Estimates, from a fitted model

For each compound: ML-estimated Debye temperature [K]; ML-estimated Young modulus [GPa]; ML-estimated volume per atom [Å³]; ML-estimated thermal conductivity [W m⁻¹ K⁻¹]
Ge2Sb2Tm 255 93 24.2 14.6
TaSe1.33S0.67 202 71 21.2 7.5
ScAl2Ni 501 170 15.88 36.5
Cs5Sr2O6 174 32.3 24.4 0.90
Ta2Ir4Br10O 125 28.2 26.2 1.04
InPd3 270 143 15.71 56
TeH4 143 9.9 16.94 3.68
BaGe2Pd2 228 77 21.6 13.0